Rough figures, taken from calculations and perturbed at random

alpha-quartz silicon(IV) oxide, (B_{Si}–C_{O}) defect complex by approximate HSE (remark: B_Si–C_O(+3) may not be converged; the host may rearrange around B_Si–C_O(+3)) → E_b ((B_{Si}–C_{O})^{3+} formed from B_{Si}^{1+} + C_{O}^{2+}, positive if bound) 5.81 eV
diamond (carbon), (B_{C}–Mg_{C}) defect complex by approximate HSE → E_b ((B_{C}–Mg_{C})^{0} formed from B_{C}^{1-} + Mg_{C}^{1+}, positive if bound) 1.72 eV
diamond-cubic germanium, (N_{Ge}–O_{i}) defect complex by approximate HSE → E_b (neutral defects, positive if bound) 1.01 eV
wurtzite zinc monoxide (P63mc), (Cl_{O}–F_{O}) defect complex by approximate HSE → E_b (Fermi energy at mid-gap, positive if bound) -0.23 eV